Note: every value here is a machine-learned estimate of the named method's result; none was calculated or measured. Some random noise has been added.

Method: ML-predicted HSE06 hybrid DFT; property: capture energy (drop in energy on adding one neutral interstitial to the neutral cluster); structure: an interstitial W atom bound to a single As4V defect in Ge; value: about 1.9 eV.
We consider diamond cubic Si (Fd-3m) containing the Mo_i defect attached to the InV complex (remark: all defects neutral), for which the ML-predicted HSE06 hybrid DFT incremental interstitial binding energy is about 2.32 eV.
ML-predicted HSE06 hybrid DFT puts the pair binding energy (isolated defects minus complex) for neutral pair from neutral constituents for a Ba–Mg defect pair (Ba_Ge–Mg_Ge) in zinc-blende Si0.5Ge0.5 (ordered alloy) at about 2.3 eV.
For the pair binding energy for neutral defects (positive = bound) of a substitutional strontium dopant adjacent to a substitutional oxygen dopant (SrGe–OGe) in diamond-cubic germanium, ML-predicted HSE06 hybrid DFT yields 3.6 eV.
Evaluating the attachment energy (one extra neutral interstitial joining a neutral cluster, positive if bound) for an interstitial Zn atom held at the vacancy-dopant cluster SV in diamond-cubic Ge (Fd-3m) with ML-predicted HSE06 hybrid DFT gives 4.2 eV.
For the binding energy of the complex for neutral pair from neutral constituents (energy cost of separating the pair) of Fe in an interstitial position neighboring a substitutional Pd impurity in silicon-I, ML-predicted HSE06 hybrid DFT yields 1.70 eV.
